# Output of a DFT surrogate for known or invented materials

ML-DFT (r2SCAN) predicts that Nd7SmGe8Ir7Rh (P-4m2) has a F_vib(298 K) of -40 meV/atom.
ML-r²SCAN+U gives BaMgNiF6 (P-31c) a F_vib(298 K) of 10 meV/atom.
ML-DFT (r2SCAN) gives FeRhF6 (R-3, no. 148) a F_vib(298 K) of 29 meV/atom.
ML-r²SCAN+rVV10 gives Ba2InTeS5 (Cmc21, no. 36) a F_vib(298 K) of -32 meV/atom.
ML-r²SCAN+rVV10 gives NdCdO2Cl (P21/m) a F_vib(298 K) of -1 meV/atom.
ML-r²SCAN+rVV10 predicts that Bi6SnS10 (P3m1, no. 156) has a F_vib(298 K) of -39 meV/atom.
ML-DFT (r2SCAN) gives Ti5Tl3N8 (R-3m, no. 166) a F_vib(298 K) of 27 meV/atom.
ML-r²SCAN+rVV10 gives CaSi2Se5 (Cmce) a F_vib(298 K) of -21 meV/atom.